Crystal & Space group & System & Theory & Remark & Result \\
\hline
a-Si$_{29.3}$Y$_{8.3}$O$_{45.6}$N$_{16.9}$ & - & - & an ML model of a learned potential & - & density ρ 3.17 g/cm^3 \\
Na$_{2}$Se(111) with a Mo(110) overlayer & - & - & ML-r²SCAN+rVV10 & this method failed a lab check & interface separation energy 0.67 J/m2 \\
InSe(0001) [P$\bar{6}$m2] with a Cr(111) overlayer & - & - & ML-r²SCAN+rVV10 & this method failed a lab check & interface separation energy 1.65 J/m2 \\
Ca$_{3}$In$_{12}$Ge$_{3}$As$_{10}$Se$_{10}$S$_{14}$ & C2, no. 5 & - & ML-HSE06 hybrid DFT & - & electronic part of the relative permittivity (ε$_{el}$) 7.01 \\
AuVO$_{3}$F$_{2}$ & P2$_{1}$/m, no. 11 & - & ML-r2SCAN meta-GGA & - & predicted E$_{g}$ 1.67 eV \\
interface of In$_{0.4375}$Al$_{0.5625}$As$_{0.5625}$P$_{0.4375}$ with In$_{0.875}$Al$_{0.125}$As$_{0.6875}$P$_{0.3125}$ grown on GaAs(001) & - & - & ML-HSE06 + SOC & this method failed a lab check & barrier height for electrons going from In$_{0.4375}$Al$_{0.5625}$As$_{0.5625}$P$_{0.4375}$ to In$_{0.875}$Al$_{0.125}$As$_{0.6875}$P$_{0.3125}$ -0.51 eV \\
a-Si$_{0.6}$Sr$_{0.4}$O$_{0.97}$N$_{0.42}$/1L MoS$_{2}$ insulator-semiconductor interface & - & - & ML-r²SCAN with hybrid band edges & a learned potential made the glass; this method failed a lab check & CBO (barrier for electrons) 3.03 eV \\
amorphous indium zinc yttrium oxide (In$_{0.57}$Zn$_{0.39}$Y$_{0.04}$O$_{1.305}$) & - & - & ML-r²SCAN+rVV10 & a learned potential made the glass & E-modulus 104 GPa \\
Mg$_{2}$MnCeO$_{6}$ & R3, no. 146 & at 300 kelvin & ML-r²SCAN+U & - & isotopically pure lattice thermal conductivity 7.1 W m-1 K-1 \\
interface of Hg$_{0.375}$Cd$_{0.1875}$Mg$_{0.4375}$Se with Hg$_{0.4375}$Zn$_{0.25}$Mg$_{0.3125}$S$_{0.5}$Se$_{0.5}$ grown on InP(001) & - & - & ML-HSE06 + SOC & this method failed a lab check & barrier height for holes going from Hg$_{0.375}$Cd$_{0.1875}$Mg$_{0.4375}$Se to Hg$_{0.4375}$Zn$_{0.25}$Mg$_{0.3125}$S$_{0.5}$Se$_{0.5}$ 0.16 eV \\
Al$_{2}$InGa$_{3}$Cu$_{2}$As$_{8}$ & Pmn2$_{1}$, no. 31 & - & ML-HSE06 hybrid DFT & - & predicted E$_{g}$ 0.00 eV \\
MgRh3O6 & P2/m & (102) surface & ML-r2SCAN meta-GGA & - & electron work function 5.28 eV \\